Calculated results with some random noise added

Calculations on a complex of substitutional Ti on the Si sublattice and a vacant C site in 4H-SiC with approximate HSE06 yield a CBM-referenced depth of ε(+2/+1) of 1.94 eV. With approximate HSE06, we obtain for the nearest-neighbour pair of a single In vacancy and Zn substituting for In in cubic In2O3 (remark: Zn_In–v_In(-4) may not be converged) a depth of the -1/-4 level below the CBM of 0.22 eV. With approximate HSE06, we obtain for the Ga_Zn-V_In complex in crystalline InGaZnO4, with Ga and Zn ordered in rows (remark: Ga_Zn–v_In(+2) can rearrange into a lower defect; the host may rearrange around Ga_Zn–v_In(+2); a lower state of Ga_Zn–v_In(+2) may be missing; the host may rearrange around Ga_Zn–v_In(+1); Ga_Zn–v_In can rearrange into a lower defect) a +2/+1 thermodynamic level below the CBM of 2.96 eV. Calculations on Sr at a site normally held by Hf and Y at a site normally held by Hf side by side in HfZrO4 (Pc) (an ordered alloy) with approximate HSE06 yield a transition level below conduction band (0/-1) of 4.74 eV. With approximate HSE06, we obtain for the 1NN complex of Sn at a site normally held by Si with substitutional S on the O site in α-quartz SiO2 (remark: S_O–Sn_Si(+3) may not be converged) a ε(+3/+1) measured down from the conduction band edge of 6.72 eV. Calculations on one Zr atom in place of a host Al atom immediately neighbouring the Zr_Al substitutional defect in wurtzite AlN with approximate HSE06 yield a CBM-referenced depth of ε(+1/0) of 1.48 eV. With approximate HSE06, we obtain for the Sr_Hf-Li_i complex in monoclinic HfO2 (remark: at or just beyond a band edge in HSE06) a E_C − ε(-1/-2) of 0.33 eV.